Estimates from a network trained on simulations for possibly hypothetical materials

Formula; Theory; Shortest distance across [Å]
F-43m GaN(110) on Cmcm Sr3Sn2O7(001); ML-r²SCAN+rVV10; 1.88
TbHg (100) on Mo2B (101); ML-r²SCAN+rVV10; 2.54
SiC2N4 (110) on hexagonal CdS (11-20); ML-r²SCAN+rVV10; 2.07
tetragonal BaTiO3 (110) on Zn2V2O7 (110), fit 2; ML-r²SCAN+rVV10; 1.92
V3Sn (100) on BaWO4 (112); ML-r²SCAN+rVV10; 1.92
TaAs2 (20-1) on ZnGa2O4 (100); ML-r²SCAN+rVV10; 1.86
B4C (010) on BaSnO3 (100), fit 3; ML-r²SCAN+rVV10; 1.41
Imma Zn2SnO4(100) [spinel (110)] on F-43m YNiBi(100); ML-r²SCAN+rVV10; 1.90
R-3m PtCoO2(0001) on Pn-3m Cu2O(110); ML-r²SCAN+rVV10; 2.05
BeO (11-20) on Pd (111); ML-r²SCAN+rVV10; 2.20
Hf (10-10) on tetragonal PbTiO3 (100); ML-r²SCAN+rVV10; 2.06
hexagonal GaN (11-20) on hexagonal ZnS (0001)A [4H polytype]; ML-r²SCAN+rVV10; 1.94
AlP (100) on CdZnTe2 (100) [zincblende (110)], fit 3; ML-r²SCAN+rVV10; 2.40
R-3 CaMgC2O6(10-11) on P63/mmc Pt2Si3(0001); ML-r²SCAN+rVV10; 1.79
cubic TaN (100) on NiBr2 (0001); ML-r²SCAN+rVV10; 2.87
Pm-3m NiAl(110) on P42/mnm TiO2(110), fit 2; ML-r²SCAN+rVV10; 1.82